# Values estimated by a neural network for materials that may not exist

We ran ML-r²SCAN+rVV10 with HSE06 band edges on Bi(0001) on Sr-ended SrZrO3(010) (orthorhombic perovskite structure) and found that its ΦBn is 3.04 eV.
We ran ML-r²SCAN+rVV10 with HSE06 band edges on an Ir (111) coating on Li2SiO3 (100) and found that its ΦBn is 4.31 eV.